* Sr$_{2}$GeO$_{4}$ (C2/c): ML-r2SCAN heat of formation -2.71 eV atom⁻¹
* CaSb$_{2}$Te$_{4}$ (R3m): ML-r2SCAN heat of formation -0.59 eV atom⁻¹
* Ba$_{2}$CaAl$_{2}$O$_{6}$ (R-3m): ML-r2SCANh heat of formation -3.23 eV atom⁻¹
* IrMgSn$_{6}$ (P4/mmm): ML-r2SCAN heat of formation -0.01 eV atom⁻¹
* Nd$_{6}$N$_{3}$S$_{4}$Br (Pnma): ML-r2SCAN heat of formation -2.08 eV atom⁻¹
* Zn2Sc2O5 (R-3): ML-r2SCAN heat of formation -2.79 eV atom⁻¹
* Ge$_{2}$IrS$_{2}$ (C2/m): ML-r2SCAN heat of formation -0.37 eV atom⁻¹
* Al$_{2}$GeO$_{5}$ (C2/c): ML-r2SCAN heat of formation -2.74 eV atom⁻¹